# A fitted model's guesses for known or invented materials

Nb$_{2}$RuMn in P4/mmm, tetragonal
functional: ML-r2SCAN meta-GGA
S-wave velocity V$_{S}$: 3.0 km/s

Sr$_{3}$Li$_{2}$Fe$_{2}$O$_{5}$Se$_{2}$ in I4/mmm, tetragonal
functional: ML-r2SCAN shifted to the HSE06 gap
ideal solar cell efficiency for a 0.5 μm thick absorber with direct absorption only: 7 %

Sc$_{4}$BeTe$_{2}$Se in P2/m, monoclinic
functional: ML-r2SCAN meta-GGA
smallest intraband plasma frequency: 2.3 eV

Mn$_{2}$SnO$_{4}$ in P4/mbm, tetragonal, 300 K
functional: ML-r2SCAN meta-GGA
median lifetime of heat-carrying phonons: 25 ps